Calculated results with some random noise added

* rutile SnO2, complex of F replacing an O atom and a missing Sn atom: approximate HSE06 (remark: F_O–v_Sn(+2) can rearrange into a lower defect; the host may rearrange around F_O–v_Sn(+2); a lower state of F_O–v_Sn(+2) may be missing; the host may rearrange around F_O–v_Sn(+1); F_O–v_Sn can rearrange into a lower defect) thermodynamic +2/+1 level above the valence band 0.32 eV
* wurtzite AlN, C atom occupying a N site: approximate HSE06 (remark: C_N(+4) may not be converged) +4/+1 thermodynamic level (from VBM) -0.13 eV
* Si2N2O [Cmc21], nearest-neighbor pair of a N_O substitution and substitutional Al on the Si sublattice: approximate HSE06 transition level above valence band (-1/-2) 4.12 eV
* θ-Al2O3 [C2/m], N on O's site next to Si on Al's site: approximate HSE06 ε(+1/0) above the valence band maximum 1.42 eV
* silicon, In on Si's site next to Zn on Si's site: approximate HSE06 ε(0/-1) − E_V 0.45 eV
* monoclinic ZrO2, substitutional germanium on the zirconium sublattice next to an oxygen interstitial: approximate HSE06 transition level above valence band (-2/-4) 3.87 eV
* 4H-SiC, nearest-neighbor pair of a Mg atom occupying a Si site and Al substituting for Si: approximate HSE06 ε(0/-1) above the valence band maximum 0.37 eV
* bixbyite In2O3 [Ia-3], nearest-neighbor pair of a Mo atom occupying an In site and Hf in place of one In atom: approximate HSE06 (remark: Hf_In–Mo_In(+4) may not be converged) +4/+3 ionization level above the VBM 1.59 eV